Output of a DFT surrogate for known or invented materials:

ML-HSE06 + SOC run on junction between AlAs0.375P0.625 and Si0.03125Ge0.96875, coherently strained to (001)-oriented GaAs (remark: this method failed a lab check) finished: hole barrier from the first layer into the second = -1.40 eV
ML-r2SCAN+rVV10 run on triclinic Hg4Zn2Sc2Ca2Se11(102) surface in P1, triclinic finished: ionization energy = 5.78 eV
ML-HSE06 hybrid DFT run on triclinic SiB6CP6 in P1, triclinic finished: estimated band gap = 1.62 eV
ML-r2SCAN+rVV10 run on amorphous Ti55Sr24W21 oxide (remark: a learned potential made the glass) finished: formation energy = -3.08 eV/atom
ML-r2SCAN meta-GGA run on RbSb(PO4)2 in R-3, at 300 K finished: isotopically pure lattice thermal conductivity = 2.22 W/(m K)
ML-r2SCAN meta-GGA run on InAl2N3 in Cmc21, (110) surface, from the bulk band edges finished: ionization energy = 5.82 eV
ML-r2SCAN+rVV10 run on monoclinic ZnMg2Te3(010) surface in Cc, monoclinic, from the bulk band edges finished: ionization energy = 5.91 eV
ML-r2SCAN meta-GGA run on orthorhombic Ca2GeO4 in Imma, orthorhombic finished: electronic permittivity = 3.37
ML-r2SCAN+rVV10 run on KCuHfTe3 in P21/m, (001) surface finished: ionization energy = 4.17 eV
ML-r2SCAN+rVV10 with HSE06 band edges run on rock salt-type KBr (110) with an In (101) overlayer finished: electron barrier = 2.18 eV
ML-r2SCAN meta-GGA run on amorphous Ni90Sc10 oxynitride with 61% N (remark: a learned potential made the glass) finished: static dielectric constant = 16.4
ML-GGA-PBEsol run on hexagonal Nb6Si2B in P-62m, hexagonal finished: phonon-limited resistivity at 300 K = 26.5 μΩ cm